Estimates only: a machine-learned model predicted what each named method would give, and no value below is a calculation or measurement. Some random noise has been added.

For a system consisting of aluminum at a site normally held by Si placed at the SrSi-on-Si(110) interface (remark: an idealized interface), the ML-predicted DFT (r2SCAN) interfacial segregation energy is -1.64 eV.
Density functional theory with ML-predicted DFT (r2SCAN) puts the interfacial segregation energy for one hafnium atom in an interstitial position at the Ge(001) face beneath a layer of a-HfO2 (remark: an idealized interface; a learned potential made the glass) at -7.1 eV.
Result for substitutional bismuth in the interfacial region of LaPt5/Ge(111) (remark: an idealized interface), ML-predicted DFT (r2SCAN) level, interface segregation energy (lowest-energy interface site minus semiconductor bulk site): about -1.8 eV.
The ML-predicted DFT (r2SCAN) data give the best-site segregation energy (interface minus semiconductor interior) for the Sc_i defect at the interface of SiGe(001) with an overlayer of Pt (fcc) (remark: an idealized interface) as about -3.8 eV.
